compound	theory	remark	conduction band offset (barrier for electrons) [eV]
amorphous Nb0.8Si0.2O2.4/InGaAs2 gate stack	ML-r²SCAN with hybrid band edges	a learned potential made the glass; this method failed a lab check	1.52
amorphous Ga2O3/InGaP2 gate stack	ML-r²SCAN with hybrid band edges	a learned potential made the glass; this method failed a lab check	-0.08